# Values estimated by a neural network for known or invented materials (not simulated directly)

[ML-r²SCAN] Y5Zn4 in C2/m: resistivity times mean free path along best axis = 19 ×10⁻¹⁶ Ω m²
[ML-r²SCAN] Mg4Pt7As6 in Im-3m: transverse sound speed = 1.7 km/s
[ML-r²SCAN] MgGeN2 in Pna21: largest shear d = 8 pC/N
[ML-r²SCAN] Rb3PdF6 in P21/c: distance to the next valence band = 0.00 eV
[ML-r²SCAN] Ca2Rh3Sb2 in R3m: estimated band gap with spin-orbit coupling = 0.0 eV
[ML-r²SCAN] CaP2O6 in C2/c: elastic constant (C11) = 81 GPa
[ML-r2SCAN+rVV10] NbP (001) (I4_1md) grown on GdGaO3 (001) (Pnma): shortest distance across = 2.1 Å
[ML-DD-r2SCANH with spin-orbit coupling] Ba6Sc2B4O15 in P2/c: excess of the least direct gap over the band gap by DD-r2SCANH = 0.02 eV